About these data: all values are estimated by a machine-learned model of the named method and are neither calculated nor measured. Some random noise has been added.

For a platinum–silver defect pair (Pt<sub>i</sub>–Ag<sub>Si</sub>) in diamond cubic elemental silicon, the E<sub>b</sub> (neutral defects, isolated defects minus complex) expected from ML-predicted HSE06 hybrid DFT is 2.0 eV.
Our ML-predicted HSE06 hybrid DFT estimate of the overall binding energy for a vacancy whose nearest neighbours include one Sn and one C in Ge (remark: all defects neutral) is about 1.2 eV.
For the vacancy-dopant cluster Si2N2V in α-germanium (remark: all defects neutral), the total cluster binding energy at the ML-predicted HSE06 hybrid DFT level of theory is 3.41 eV.
Based on ML-predicted HSE06 hybrid DFT, the overall binding energy for the SnIn3V cluster in germanium (Ge) (remark: all defects neutral) is estimated at 3.6 eV.
According to ML-predicted HSE06 hybrid DFT, the stepwise interstitial binding energy for the Al2V complex in silicon-I after capturing an extra Nb atom between lattice sites (remark: all defects neutral) equals 2.3 eV.
Note that the ML-predicted HSE06 hybrid DFT sequential binding energy (energy with which the preformed neutral cluster holds one further neutral interstitial) for F at an interstitial site held at a vacant site bordered by one Si in substitutional positions in diamond-cubic Ge is 3.12 eV.
Going by ML-predicted HSE06 hybrid DFT, the complex binding energy (positive = bound) for neutral pair from neutral constituents for a defect pair of O on a lattice site and the Ta interstitial (O_Ge–Taᵢ) in diamond-cubic germanium should be 2.90 eV.
The value we adopt for the ML-predicted HSE06 hybrid DFT interstitial trapping energy (energy before capture minus energy after, neutral charge states throughout) of O at an interstitial site bound to a vacancy decorated with two B on adjacent substitutional sites in elemental silicon-I is about 2.9 eV.
